Estimated by a model fitted to DFT

1. monoclinic ZrO2 in P21/c, C on Zr's site next to interstitial Cl: surrogate DFT-HSE06 (remark: shallow levels aren't counted) E(4+/3+) - E_VBM 0.39 eV
2. ferroelectric orthorhombic HfO2, (Si_{Hf} + As_{O}) complex: ML-estimated DFT-HSE06 (remark: shallow levels aren't counted) E(3+/+) - E_VBM 2.43 eV
3. quartz (SiO2) in P3221, (Be_{i} + Va_{O}) complex: surrogate DFT-HSE06 association energy for Va_{O}⁻ + Be_{i}⁰ → (Va_{O}–Be_{i})⁻ (> 0 is attractive) 0.88 eV
4. 3C-SiC in F-43m, (Pd_{C} + Al_{C}) complex: estimated DFT-HSE06 association energy for neutral defects (> 0 is attractive) 1.14 eV
5. GaSb, (Co_{i} + Zn_{Ga}) complex: ML-estimated DFT-HSE06 association energy for Zn_{Ga}⁻ + Co_{i}⁺ → (Zn_{Ga}–Co_{i})⁰ (> 0 is attractive) 0.36 eV
6. Sc2O3 in Ia-3, nitrogen diffusing interstitially, bixbyite, singly negative: ML-estimated DFT-r2SCAN migration barrier 1.66 eV
7. zircon-type HfSiO4, (Co_{i} + Nb_{Si}) complex: ML-predicted DFT-HSE06 association energy for Nb_{Si}⁰ + Co_{i}⁺ → (Nb_{Si}–Co_{i})⁺ (> 0 is attractive) 0.65 eV
8. beta-Ga2O3 in C2/m, (W_{Ga} + Al_{Ga}) complex: estimated DFT-HSE06 association energy for Al_{Ga}⁰ + W_{Ga}²⁺ → (Al_{Ga}–W_{Ga})²⁺ (> 0 is attractive) -0.05 eV
9. GeO2 in P42/mnm, arsenic diffusing interstitially, rutile, singly negative: surrogate DFT-HSE06 migration barrier 1.11 eV
10. GaN, (H_{i} + Ga_{i}) complex: ML-estimated DFT-HSE06 association energy for Fermi energy at the conduction band edge (> 0 is attractive) 1.77 eV
11. wurtzite BeO in P63mc, (Zn_{Be} + Ta_{Be}) complex: ML-DFT-HSE06 association energy for Ta_{Be}²⁻ + Zn_{Be}²⁻ → (Ta_{Be}–Zn_{Be})⁴⁻ (> 0 is attractive) -0.2 eV
12. alpha-Al2O3 in R-3c, Ta on Al's site next to Zr on Al's site: ML-DFT-HSE06 (remark: shallow levels aren't counted) E(2-/3-) - E_VBM 7.81 eV
13. Si, (P_{Si} + Ag_{Si}) complex: estimated DFT-HSE06 association energy for Ag_{Si}⁻ + P_{Si}⁺ → (Ag_{Si}–P_{Si})⁰ (> 0 is attractive) 1.16 eV
14. hexagonal La2O3 in P-3m1, (Mn_{La} + Ge_{La}) complex: estimated DFT-HSE06 (remark: shallow levels aren't counted) E(3+/2+) - E_VBM 0.7 eV
15. sphalerite (ZnS), (N_{i} + Mn_{Zn}) complex: ML-predicted DFT-HSE06 (remark: shallow levels aren't counted) E(+/0) - E_VBM 0.6 eV
16. AlN, (N_{i} + Ca_{Al}) complex: ML-predicted DFT-HSE06 association energy for Ca_{Al}⁻ + N_{i}⁺ → (Ca_{Al}–N_{i})⁰ (> 0 is attractive) 1.05 eV
17. AlAs, (Va_{Al} + Ga_{Al}) complex: estimated DFT-HSE06 association energy for neutral defects (> 0 is attractive) 0.07 eV
18. ZrSiO4 in I41/amd, Mo on Zr's site next to Sb on Si's site: ML-predicted DFT-HSE06 association energy for neutral defects (> 0 is attractive) 0.65 eV
19. GaAs, (Li_{i} + H_{i}) complex: ML-DFT-HSE06 association energy for H_{i}⁺ + Li_{i}⁺ → (H_{i}–Li_{i})²⁺ (> 0 is attractive) -0.23 eV
20. ZrHfO4 in Pc, (La_{Hf} + In_{Zr}) complex, ordered mixed crystal: ML-estimated DFT-HSE06 (remark: shallow levels aren't counted) E(+/0) - E_VBM 0.58 eV
21. GaInAs2 in P-4m2, palladium diffusing interstitially, ordered zinc-blende, doubly positive: estimated DFT-r2SCAN migration barrier 0.5 eV
22. beta-Si3N4 in P63/m, (C_{i} + P_{N}) complex: estimated DFT-HSE06 (remark: shallow levels aren't counted) E(-/2-) - E_VBM 4 eV
23. C in Fd-3m, (Va_{C} + Au_{C}) complex: surrogate DFT-HSE06 association energy for Au_{C}²⁻ + Va_{C}⁻ → (Au_{C}–Va_{C})³⁻ (> 0 is attractive) 6.18 eV
24. TaC in Fm-3m, Ga migration by the vacancy mechanism, rock-salt, on C's site, paired with a vacancy of C: ML-predicted DFT-r2SCAN migration barrier 4.47 eV